# Learned estimates of DFT results for materials that may not exist (not first-principles results)

compound & symmetry & theory & static dielectric constant \\
\hline
Rb4SeS & P4/mmm & ML-r2SCAN+rVV10 & 5.97 \\